Fe(110) on MgWO4(010) (wolframite structure) | ML-r²SCAN+rVV10 (remark: this method failed a lab check) | reversible work per unit area to separate the interface into two free surfaces 1.08 J/m^2
K(110) on Y-ended YB2(0001) (aluminium diboride structure) | ML-r²SCAN+rVV10 (remark: this method failed a lab check) | reversible work per unit area to separate the interface into two free surfaces 0.70 J/m^2
Ga (010)/Li-terminated γ-LiAlO2-structured LiAlO2 (101) | ML-r²SCAN+rVV10 (remark: this method failed a lab check) | reversible work per unit area to separate the interface into two free surfaces 0.61 J/m^2
Zn (0001)/Mg-terminated aluminium diboride-structured MgB2 (0001) | ML-r²SCAN+rVV10 (remark: this method failed a lab check) | reversible work per unit area to separate the interface into two free surfaces 1.74 J/m^2
RuAl (110)/N-terminated TaN (11−21) (ε-TaN type) | ML-r²SCAN+rVV10 (remark: this method failed a lab check) | reversible work per unit area to separate the interface into two free surfaces 3.23 J/m^2
Ni(111) on Al-ended Ti2AlN(0001) (211 MAX structure) | ML-r²SCAN+rVV10 (remark: this method failed a lab check) | reversible work per unit area to separate the interface into two free surfaces 4.35 J/m^2
Sb (0001)/scheelite-structured BaWO4 (101) | ML-r²SCAN+rVV10 (remark: this method failed a lab check) | reversible work per unit area to separate the interface into two free surfaces 0.24 J/m^2
Na (110)/FeB-structured ZrSi (210) | ML-r²SCAN+rVV10 (remark: this method failed a lab check) | reversible work per unit area to separate the interface into two free surfaces 1.05 J/m^2
CoAl(110) on Sr2TiO4(001) (K2NiF4 structure) | ML-r²SCAN+rVV10 (remark: this method failed a lab check) | reversible work per unit area to separate the interface into two free surfaces 1.00 J/m^2
Cr (110)/rutile-structured SnO2 (100) | ML-r²SCAN+rVV10 (remark: this method failed a lab check) | reversible work per unit area to separate the interface into two free surfaces 3.60 J/m^2
Ti (0001)/β-NaFeO2-structured MgSiN2 (100) | ML-r²SCAN+rVV10 (remark: this method failed a lab check) | reversible work per unit area to separate the interface into two free surfaces 3.39 J/m^2
W(110) on KBr(001) (rock salt structure) | ML-r²SCAN+rVV10 (remark: this method failed a lab check) | reversible work per unit area to separate the interface into two free surfaces 0.45 J/m^2
TiAl (101)/rock salt-structured NaF (110) | ML-r²SCAN+rVV10 (remark: this method failed a lab check) | reversible work per unit area to separate the interface into two free surfaces 0.84 J/m^2
Ir (001)/rock salt-structured LiF (001) | ML-r²SCAN+rVV10 (remark: this method failed a lab check) | reversible work per unit area to separate the interface into two free surfaces 0.45 J/m^2
Ag(111) on Y2O3(110) (bixbyite structure) | ML-r²SCAN+rVV10 (remark: this method failed a lab check) | reversible work per unit area to separate the interface into two free surfaces 0.88 J/m^2
Ni(111) on MoSi2(110) (molybdenum disilicide structure) | ML-r²SCAN+rVV10 (remark: this method failed a lab check) | reversible work per unit area to separate the interface into two free surfaces 4.52 J/m^2